Estimates for ideal, clean interfaces

ML-estimated r²SCAN+rVV10 predicts that Hf₃Ge₂(110) (P4/mbm)/Ho(101̄0) (P6₃/mmc) has a work per unit area to separate the interface into two free surfaces of 3.29 J m⁻². ML-estimated r²SCAN+rVV10 predicts that P-3m1 Sc2C(0001) on F-43m ZnS(100) (remark: this method failed a lab check: work of separation) has a work per unit area to separate the interface into two free surfaces of 2.33 J m⁻². ML-estimated r²SCAN+rVV10 predicts that Mo₂GaC(0001) (P6₃/mmc)/BaAl₂O₄(0001) (P6₃22) (remark: this method failed a lab check: work of separation) has a work per unit area to separate the interface into two free surfaces of 2.73 J m⁻². ML-estimated r²SCAN+rVV10 gives Cs₂PtC₂(101̄0) (P3̄m1)/AlAs(110) (F4̄3m) a work per unit area to separate the interface into two free surfaces of 0.35 J m⁻². ML-estimated r²SCAN+rVV10 predicts that Re(101̄0) (P6₃/mmc)/SrPd₅(101̄0) (P6/mmm) has a work per unit area to separate the interface into two free surfaces of 4.42 J m⁻². ML-estimated r²SCAN+rVV10 predicts that VB₂(101̄1) (P6/mmm)/Zr(101̄0) (P6₃/mmc) has a work per unit area to separate the interface into two free surfaces of 4.28 J m⁻². ML-estimated r²SCAN+rVV10 predicts that Al(110) (Fm3̄m)/HfB₁₂(110) (Fm3̄m) has a work per unit area to separate the interface into two free surfaces of 2.91 J m⁻². ML-estimated r²SCAN+rVV10 predicts that P-3m1 HfTe2(0001) on P63/mcm Sc5Si3(0001) has a work per unit area to separate the interface into two free surfaces of 1.46 J m⁻². ML-estimated r²SCAN+rVV10 predicts that Al₃Sc(111) on NaTaO₃(120) (remark: this method failed a lab check: a work of adhesion's change between two substrates) has a reversible work per unit area to separate the interface into two free surfaces of 1.1 J m⁻². ML-estimated r²SCAN+rVV10 predicts that Pmmn CuTe(001) on Fd-3m Ge(110) (remark: this method failed a lab check: work of separation) has a work per unit area to separate the interface into two free surfaces of 0.43 J m⁻². ML-estimated r²SCAN+rVV10 gives WN(0001) (P6̄m2)/SrO(100) (Fm3̄m) (remark: this method failed a lab check: work of separation) a work per unit area to separate the interface into two free surfaces of 1.51 J m⁻². ML-estimated r²SCAN+rVV10 gives TiAl(101) (P4/mmm)/SmRh(110) (Pm3̄m) a work per unit area to separate the interface into two free surfaces of 3.04 J m⁻².